ML estimates for materials that may not exist (not calculations):

- NiO(SO4)·Cl2O (P212121, No. 19), (011) slab: ML-r2SCAN meta-GGA surface formation energy 0.2 J/m2
- AuTiTeSeS2 (P3m1, No. 156): ML-r2SCAN+rVV10 shear modulus μ 17 GPa
- BaGaSnH (P3m1, No. 156), K on the Ba site: ML-DD-RSH-CAM (remark: further charges may be stable) transition level ε(−/0) measured from the VBM 0.0 eV
- CdSiAsP (Cc, No. 9): ML-r2SCAN and r2SCAN+rVV10 ε∞ 10
- KPbTiTaO6 (Cmc21, No. 36): ML-r2SCAN meta-GGA effective mass (holes) 1.5 mₑ
- BaGeSe2 (P-1), N on Se's site: ML-r2SCAN with HSE06 band edges (remark: further charges may be stable) transition level ε(−/0) measured from the VBM 0.6 eV
- RbKCl (R3m): ML-GGA-PBEsol electron-phonon resistivity at 300 K 12 uOhm cm
- amorphous Nb0.9Sn0.1O2.45 on 4H-SiC: ML-r2SCAN with hybrid band edges (remark: a learned potential made the glass; this method failed a lab check) conduction band discontinuity ΔEc (positive if higher in Nb0.9Sn0.1O2.45) -0.2 eV
- amorphous Ge37Se33S17As13: ML-r2SCAN with HSE06's shift (remark: a learned potential made the glass; this method failed a lab check) estimated band gap energy by the Tauc method 1.2 eV
- HfZr2Cl6 (Cm, No. 8): ML-r2SCAN+rVV10 estimated E_gap 1.0 eV
- CaF2(110)/Y3TaO7(100) interface: ML-r2SCAN+rVV10 with HSE06 band edges valence band discontinuity ΔEv (positive if higher in CaF2) -3.3 eV
- Fm-3m Li2Se(111) on P-4m2 Ga2AsP(100) [zincblende (110)]: ML-r2SCAN+rVV10 with HSE06 band edges valence band discontinuity ΔEv (positive if higher in Li2Se) -0.8 eV
- KTa0.25Nb0.75O3/Ba0.5Ca0.5HfO3 on SrZrO3(001): an ML model of a dielectric-dependent hybrid + spin-orbit coupling (remark: this method failed a lab check) conduction band discontinuity ΔEc (positive if higher in Ba0.5Ca0.5HfO3) 2.6 eV
- Th3Ag4Zn2 (Cccm): ML-r2SCAN+rVV10 shear modulus μ 31 GPa
- CaAu3Al2 (Pnma, No. 62): ML-r2SCAN, from the Fermi surface average plasma frequency 3.6 eV
- K3Bi3ZrS8 (R-3m, No. 166), Bi monovacancy: ML-DD-RSH-CAM (remark: further charges may be stable) transition level ε(−/0) measured from the VBM 0.9 eV
- Cr6Ga3Si2C2 (I4mm, No. 107): ML-r2SCAN meta-GGA bulk modulus 150 GPa
- monolayer GeSe supported on Pd(111): ML-r2SCAN+rVV10 work per unit area to rigidly separate the interface 2.3 J/m2
- crystalline HfAl electrode on a-ZrO2: ML-r2SCAN meta-GGA (remark: a learned potential made the glass) unrelaxed Wad 3.7 J/m2
- Ca3PtO4 (C2/m): ML-r2SCAN+U effective mass of electrons 0.6 mₑ
- Co4Ir3 (I4/mmm, No. 139), (112) slab: ML-RPBE ΔE_H (RPBE) -0.4 eV
- InxGa1−xAs (x = 0.5)–AlxGa1−xAs (x = 0.6875) heterointerface grown on GaAs(001): ML-HSE06 + spin-orbit coupling (remark: this method failed a lab check) conduction band discontinuity ΔEc (positive if higher in Al0.6875Ga0.3125As) 0.6 eV
- SrHfO3–LaAlxGa1−xO3 (x = 0.5) heterointerface grown on La0.5Y0.5Ga0.25Sc0.75O3(001): an ML model of a dielectric-dependent hybrid + spin-orbit coupling (remark: this method failed a lab check) conduction band discontinuity ΔEc (positive if higher in LaAl0.5Ga0.5O3) -0.4 eV
- Th3AlN (Pm-3m, No. 221), neutral Th monovacancy, Th-rich: ML-r2SCAN meta-GGA defect formation energy 2.1 eV